Learned estimates of DFT results:

| formula | space group | functional | average electron effective mass [mₑ] |
|---|---|---|---|
| Br8 Cd1 O2 V2 | P-1, no. 2 | ML-r2SCAN+rVV10 | 8.3 |